Compound & Functional & Remark & Contact angle [degrees] \\
\hline
Tl(0001) on Ta-terminated Ta$_{2}$N(0001) & ML-r2SCAN+rVV10 & this method failed a lab check & 0 \\
Ce(001) on V$_{2}$C(111) & ML-r2SCAN+rVV10 & this method failed a lab check & 0 \\
AgMg(110) on baddeleyite-type ZrO$_{2}$($\bar{1}$11) & ML-r2SCAN+rVV10 & this method failed a lab check & 86 \\
Cu(001) on AlF$_{3}$(11$\bar{2}$0) & ML-r2SCAN+rVV10 & this method failed a lab check & 149 \\
Pt(001) on YTaO$_{4}$(010) & ML-r2SCAN+rVV10 & this method failed a lab check & 131 \\
Cd(0001) on Sc$_{2}$Si$_{2}$O$_{7}$(111) & ML-r2SCAN+rVV10 & this method failed a lab check & 93 \\
Ce(111) on LaScO3(010) (orthorhombic perovskite structure) & ML-r2SCAN+rVV10 & this method failed a lab check & 56 \\
Ir(001) on Al2SiO5(001) (andalusite structure) & ML-r2SCAN+rVV10 & this method failed a lab check & 132 \\
Sn(100) on LiNbO3(11−20) (lithium niobate structure) & ML-r2SCAN+rVV10 & this method failed a lab check & 105 \\
Mg(0001) on LiAlO2(100) (γ-LiAlO2 structure) & ML-r2SCAN+rVV10 & this method failed a lab check & 121 \\
Nb(110) on TiSi(110) (FeB structure) & ML-r2SCAN+rVV10 & this method failed a lab check & 62 \\
Li(110) on YF3(001) (β-YF3 structure) & ML-r2SCAN+rVV10 & this method failed a lab check & 37 \\
Cu(111) on InTaO$_{4}$($\bar{1}$11) & ML-r2SCAN+rVV10 & this method failed a lab check & 112 \\
Ti(0001) on BAs(110) & ML-r2SCAN+rVV10 & this method failed a lab check & 57 \\
Ag(111) on Ti-ended TiB2(0001) (aluminium diboride structure) & ML-r2SCAN+rVV10 & this method failed a lab check & 0 \\
Ce(111) on B-ended HfB2(0001) (aluminium diboride structure) & ML-r2SCAN+rVV10 & this method failed a lab check & 1 \\
Tl(0001) on Mo$_{2}$C(111) & ML-r2SCAN+rVV10 & this method failed a lab check & 0 \\
Pb(001) on Zr-terminated SrZrO$_{3}$(101) & ML-r2SCAN+rVV10 & this method failed a lab check & 81 \\
Mg(0001) on Ta$_{3}$N$_{5}$(110) & ML-r2SCAN+rVV10 & this method failed a lab check & 35 \\
Ba(110) on Ti-terminated Ti$_{2}$SC(0001) & ML-r2SCAN+rVV10 & this method failed a lab check & 0 \\
Ir(001) on zinc blende-type BN(110) & ML-r2SCAN+rVV10 & this method failed a lab check & 108 \\
Rh(001) on B-terminated VB$_{2}$(0001) & ML-r2SCAN+rVV10 & this method failed a lab check & 44 \\
TiAl(101) on YVO$_{4}$(110) & ML-r2SCAN+rVV10 & this method failed a lab check & 102 \\
Sr(001) on Ta$_{2}$O$_{5}$(111) & ML-r2SCAN+rVV10 & this method failed a lab check & 0 \\